This document contains no calculations or measurements, only machine-learned estimates of what each named method would give. Some random noise has been added.

This section concerns Rh on Ge(001) with interstitial Cr at the interface (remark: an idealized interface), whose segregation energy (final minus initial energy as the dopant leaves the semiconductor interior for the best interface site) in ML-predicted r2SCAN is about -3.0 eV.
Density functional theory with ML-predicted r2SCAN puts the interface segregation energy (referenced to the dopant inside the semiconductor, negative if the best interface site attracts it) for Zn on the Si sublattice at the interface that Si(001) forms with Cd (remark: an idealized interface) at -1.4 eV.
In the ML-predicted r2SCAN description of a substitutional Se atom at the CaGe/Ge(001) interface (remark: an idealized interface), the interface segregation energy is -2.5 eV.
Method: ML-predicted r2SCAN; property: solute segregation energy (energy with the dopant at its preferred interface site less that with it in the semiconductor); structure: one Li atom in an interstitial position sitting between the amorphous Lu2O3 film and the Ge(001) surface (remark: an idealized interface; a learned potential made the glass); value: -1.8 eV.
In ML-predicted r2SCAN, the solute segregation energy (energy with the dopant at its preferred interface site less that with it in the semiconductor) associated with Zn on the Si sublattice placed at the CoSi-on-SiGe(110) interface (remark: an idealized interface) is -1.13 eV.
For a system consisting of the Tl/SiGe(110) heterointerface hosting one Ag atom in an interstitial position (remark: an idealized interface), the ML-predicted r2SCAN dopant segregation energy is -2.24 eV.
With exchange and correlation described by ML-predicted r2SCAN, the segregation energy (best interface site versus semiconductor bulk, negative values favour pile-up) for Hf2Cu (relaxed from COD 1524980) on SiGe(110) with the Mn interstitial at the interface (remark: an idealized interface) is -2.1 eV.
Within the ML-predicted r2SCAN approximation, the interfacial segregation energy (energy at the preferred interface site, taking the semiconductor interior as zero) for a single Mg atom replacing Ge located at the Ge(110)/Sb boundary (remark: an idealized interface) takes the value -1.13 eV.
With exchange and correlation described by ML-predicted r2SCAN, the interface segregation energy for a substitutional Sb atom at the Zr3Si2/Ge(110) interface (remark: an idealized interface) is -0.9 eV.
The ML-predicted r2SCAN functional places the interface segregation energy for the Ta interstitial at the plane of contact between TiRh3 (relaxed from COD 1537861) and SiGe(110) (remark: an idealized interface) at about -1.61 eV.
The ML-predicted r2SCAN prediction for the segregation energy (energy change on moving the dopant from inside the semiconductor to its most stable interface site) of an extra W atom between lattice sites at the interface between Sr (fcc) and Si(001) (remark: an idealized interface) is about -1.6 eV.
For an extra vanadium atom between lattice sites at the boundary between SiGe(001) and a film of Eu (remark: an idealized interface), the ML-predicted r2SCAN solute segregation energy (energy with the dopant at its preferred interface site less that with it in the semiconductor) is about -2.7 eV.
If you need the bulk-to-interface segregation energy for C at a site normally held by Ge at the interface of Ge(110) with an overlayer of Ag (remark: an idealized interface), ML-predicted r2SCAN gives about 0.1 eV.
Within the ML-predicted r2SCAN approximation, the segregation energy (final minus initial energy as the dopant leaves the semiconductor interior for the best interface site) for one Cr atom in an interstitial position at the Si(110) face beneath a layer of Mo3Si (A15) (remark: an idealized interface) takes the value -2.73 eV.
According to ML-predicted r2SCAN, the energy of segregation (dopant at the optimal interface site minus dopant in the semiconductor) for an interface between HfGa3 and Si(110) containing a single Zn interstitial (remark: an idealized interface) equals -2.3 eV.
At the ML-predicted r2SCAN level, the dopant segregation energy (best interface site relative to the semiconductor interior, negative if the interface is preferred) for the N interstitial at the buried interface of Ni3Si (Cu3Au type)-covered Ge(111) (remark: an idealized interface) is -1.5 eV.
The ML-predicted r2SCAN data give the segregation energy (dopant energy at the best interface site minus that inside the semiconductor) for Bi on Si(111) with C substituting for Si at the interface (remark: an idealized interface) as -0.1 eV.
